Estimates, from a fitted model

Table. ML-estimated m_e* [m₀].
GeN: 0.445
BeSnAs2: 0.283
CsHoAgBi5S10: 0.296
TlHgBr3: 0.52
KNa2As: 0.120
GaO (space group P63mc): 0.338
Ca0.06Cd1.39In1.1Sn0.45O4: 0.206
In2Te2AsCl5: 0.73
Tl3PS3: 0.441
Cu5Cl4: 0.52
Ag3BF6: 0.63
NaMg4P3: 0.450
SbI: 0.221
Ba0.01N2Sr2.99: 0.261
Al1.6Ga0.4S3: 0.52
Ag0.8Na0.2NO3: 2.02
SrZnGe3S8: 0.80
AlPSe0.5S3.5 (space group P222): 2.08
CdSn0.67Ge0.33Sb2: 0.0236
Sr2MgCrO6: 1.93
Bi4TeBrCl9: 0.78
TlErTe2: 0.55